Task: estimate the ML-r2SCAN+rVV10 result for the (100) surface of Zn6ScSn in Amm2.
Answer: work function 4.29 eV

Q: What does ML-r2SCAN+rVV10 give for NaHIF in P21?
A: The energy of formation is -1.59 eV per atom.

Q: What does ML-r2SCAN+rVV10 give for Pm-3m TbMg(110) covered by Fm-3m Co2FeGa(110) (remark: this method failed a lab check)?
A: The work of separation is 3.15 J/m².

Q: What does ML-r2SCAN+U give for BiFeS3 in Pnma?
A: The mean electron mass is 1.98 electron masses.

Task: estimate the ML-r2SCAN result for an amorphous SiO2/HfO2 gate stack with 75% Bi–25% B oxide dipole layer (remark: a learned potential made the glass; this method failed a lab check; the HfO2 is largely crystalline).
Answer: threshold shift -0.702 V

Q: What does ML-r2SCAN give for Rb2HPO4 in P21?
A: The hole mass is 16.8 m_e.

Task: estimate the ML-r2SCAN result for a (01-12)-oriented Mn2Au3Ga surface in R-3m, rhombohedral.
Answer: work function 4.52 eV

Q: What does ML-r2SCAN give for the point defect V_P× in Ac2AuP2O in P3121, trigonal (P-rich)?
A: The defect formation energy is 1.99 eV.

Task: estimate the ML-r2SCAN result for Ni2In on Ga2AsP(001).
Answer: interface energy 0.31 J/m²

Q: What does ML-r2SCAN with HSE06 band edges give for MgAu in contact with GaN(000-1) (remark: this method failed a lab check)?
A: The electron barrier is 1.06 eV.

Task: estimate the ML-r2SCAN+rVV10 with HSE06 band edges result for Nb on Ti's site in TiSnO3 in P21/m (in the growth that favours it most) (remark: further charges may be stable).
Answer: formation energy with Fermi level in mid gap 0.91 eV

Q: What does ML-r2SCAN with HSE06 band edges give for the point defect C_Al in Sr3Al2P4 in C2/c, monoclinic (in the growth environment that most promotes this defect) (remark: further charges may be stable)?
A: The formation energy with Fermi level in mid gap is 2.50 eV.

Task: estimate the ML-r2SCAN with HSE06 band edges result for Pd vacancy in Ta2Pd3Se8 in Pbam (in the growth that favours it most) (remark: further charges may be stable).
Answer: formation energy with Fermi level in mid gap 1.22 eV

Q: What does ML-RPBE give for the (001) surface of Hf2VIn2B2Pt9 in P4/mmm?
A: The adsorption energy of O by RPBE is 0.81 eV.

Task: estimate the ML-r2SCAN+rVV10 result for BiOI monolayer contacted by Zr(0001).
Answer: unrelaxed work of separation 1.17 J/m²

Q: What does ML-r2SCAN, quasi-harmonic to first order give for KNa4Ba4(AsO4)4F in P1, triclinic?
A: The mean linear thermal expansion at 300 K by r2SCAN is 18.7 10⁻⁶/K.

Q: What does ML-r2SCAN, quasi-harmonic to first order give for RuCu7 in Pm-3, cubic?
A: The mean linear thermal expansion at 300 K by r2SCAN is 13.2 10⁻⁶/K.

Task: estimate the ML-r2SCAN result for CuCrPS5 in P-1, triclinic.
Answer: energy of formation -0.53 eV per atom

Task: estimate the ML-r2SCAN result for a (10-2)-oriented PbLaSe3 surface in P21/c, monoclinic.
Answer: adsorption energy of OOH by r2SCAN 3.57 eV

Q: What does ML-r2SCAN+rVV10 give for Fddd TiGe2(111) on I4/mmm Bi2O2Se(112) (remark: this method failed a lab check)?
A: The work of separation is 0.79 J/m².

Q: What does ML-r2SCAN with HSE06 band edges give for the point defect F_S in Li2CoFeAlS5 in P1, triclinic (in the growth environment that most promotes this defect) (remark: further charges may be stable)?
A: The formation energy with Fermi level in mid gap is 1.59 eV.

Q: What does ML-r2SCAN+rVV10 give for amorphous Si58Mg25B17 oxide (remark: a learned potential made the glass)?
A: The Young's modulus is 68 GPa.

Task: estimate the ML-r2SCAN result for LaZn5 in contact with InAlAs2(110).
Answer: interface energy 0.18 J/m²

Q: What does ML-HSE06+SOC give for an In0.375Al0.625As0.5625P0.4375/In0.875Al0.0625Ga0.0625P heterostructure (substrate: ZnS0.5Se0.5(110)) (remark: this method failed a lab check)?
A: The electron barrier from the first layer into the second is -0.07 eV.